Estimates, from a fitted model

Columns: ML-estimated E_g [electronvolts]; ML-estimated heat of formation [eV/atom]; ML-estimated static dielectric constant ε_s; ML-estimated ion-clamped dielectric constant
Ba3Si0.95Ge0.05S5 3.53 -2.00 13 4.76
SmNaCl4 5.96 -2.47 7.6 2.95
InBa2O6Sb 3.08 -2.51 18 4.14
Tb3Yb3Sm4V6O30 3.42 -3.34 13 3.83
BaH2BrCl3 7.09 -1.70 6.9 2.87
K6Br4O [R-3c] 3.68 -1.83 6.4 2.38
Au0.6O0.4In5Te8 0.68 -0.39 17 9.7
KLaZn2AgP3 1.16 -0.73 19 10.0